formula	space group	case	method	remark	result
RuSn4V2TiGd2	P4/nmm	-	ML-DFT-r2SCAN	-	enthalpy of formation -0.49 eV per atom
amorphous Ba0.63Ca0.37O	-	-	ML-r2SCAN+rVV10	a learned potential made the glass	elastic modulus 42.5 GPa
C6H5N3O2	P212121	-	ML-r2SCAN+U	-	bulk elastic modulus 12.6 GPa
Ge/In0.5Al0.1875Ga0.3125P heterostructure on Si0.75Ge0.25(001)	-	-	ML-HSE06 with spin–orbit coupling	this method failed a lab check	valence-band edge of the first layer above that of the second layer 1.12 eV
Ni2LaBa2Ge2	R-3m	-	ML-r2SCAN+rVV10	-	unscreened plasma frequency 2.69 eV
BaBi2O6	P-31m	interstitial Na	an ML model of the study of a defect (r2SCAN, against HSE06's band edges)	further charges may be stable	formation energy of the defect with the Fermi level at mid-gap, under growth conditions that favour it -0.34 eV
Li4Ca2MgSi2N6	C2/m	V on Ca's site, in the growth that favours it most	ML-r2SCAN with HSE06 band edges	further charges may be stable	formation energy with the Fermi level at midgap 1.82 eV
MoBaO4	I41/a	-	ML-r2SCAN+U	without LO-TO splitting	highest Γ-point phonon frequency 908 1/cm
O in hcp Co at 800 K	-	-	ML-DFT-r2SCAN	-	ΔG_seg (bulk → GB) -0.86 eV
LuKF4(112) surface	I41/a	-	ML-DFT-r2SCAN	-	IP 8.25 eV
SrTi on amorphous HfO2 with 4.5 O/nm² between them	-	-	ML-DFT-r2SCAN	a learned potential made the glass; this method failed a lab check	gate electrode EWF 3.29 eV
amorphous Ge0.16As0.17Se0.67	-	-	ML-r2SCAN+rVV10	a learned potential made the glass	formation energy -0.10 eV per atom